Machine-learning estimates, not calculations

With ML-HSE06, we obtain for Na on Hf's site next to a vacancy of O in monoclinic HfO2 in P21/c (remark: shallow levels aren't counted) a (2−/3−) thermodynamic transition level above the valence band edge of 5.22 eV. Calculations on Cl on C's site next to interstitial Cr in 3C-SiC in F-43m with ML-estimated HSE06 yield a binding energy Eb for n-type limit, EF = Ec (energy released on pairing) of 1.04 eV. Calculations on the arsenic–silicon complex (As_Zr–Si_O) in baddeleyite (ZrO₂) with surrogate HSE06 (remark: shallow levels aren't counted) yield a (3+/1+) thermodynamic transition level above the valence band edge of 2.93 eV. Calculations on S on O's site next to interstitial O in bixbyite In2O3 in Ia-3 with surrogate HSE06 yield a binding energy Eb for (S_O–Oᵢ)⁰ formed from S_O⁰ + Oᵢ⁰ (energy released on pairing) of 0.95 eV. Calculations on silicon-vacancy-assisted migration of silicon-site gallium in Si in Fd3̄m (diamond-cubic, singly positive) with estimated HSE06 yield a migration barrier of 1.55 eV. Calculations on the lanthanum–molybdenum complex (La_Ga–Mo_Ga) in wurtzite GaN in P6₃mc with estimated HSE06 yield a binding energy Eb for (La_Ga–Mo_Ga)³⁺ formed from La_Ga⁰ + Mo_Ga³⁺ (energy released on pairing) of 0.23 eV. Calculations on iodine diffusing interstitially in ZrHfO₄ in Pc (ordered ferroelectric, singly negative) with surrogate r2SCAN yield a migration barrier of 1.08 eV. Calculations on the hafnium–lithium complex (Hf_Al–Li_Al) in sapphire (Al₂O₃) with ML-HSE06 (remark: shallow levels aren't counted) yield a (1−/2−) thermodynamic transition level above the valence band edge of 7.73 eV. Calculations on C on P's site next to Ga on P's site in zinc-blende InP in F-43m with ML-predicted HSE06 yield a binding energy Eb for (C_P–Ga_P)¹⁻ formed from C_P¹⁻ + Ga_P⁰ (energy released on pairing) of 0.36 eV.